# Machine-learning estimates for materials that may not exist (not first-principles results)

a-Be0.6Hf0.4O1.4 gate dielectric on Si; ML-r2SCAN with hybrid band edges (remark: a learned potential made the glass; this method failed a lab check); conduction band offset (CBO, Be0.6Hf0.4O1.4 minus Si): 1.97 eV
Ca2Mg2TaMo5P4Pt4 in Pmc21; ML-r²SCAN; plasma energy: 2.13 eV
LiMg2NdTe4 in P2/m, (111) surface; ML-r2SCAN+rVV10 (remark: 4f levels left out); IP: 5.07 eV
PtBi2 on InAlAs2(110); ML-r2SCAN with HSE06 band edges (remark: this method failed a lab check); Φ_Bn: 0.70 eV